A fitted model's guesses for possibly hypothetical materials

formula & space group & functional & highest electromechanical coupling constant K² (thickness mode) [%] \\
\hline
In$_{2}$SnSe & #122 & ML-r2SCAN+rVV10 and r2SCAN & 0.45 \\
HfTi3O8 & P1 & ML-r²SCAN & 10.82 \\
Ca4In6O13 & Amm2 & ML-r²SCAN & 0.97 \\
BaLa$_{2}$Se$_{4}$ & #122 & ML-r2SCAN+rVV10 and r2SCAN & 0.64 \\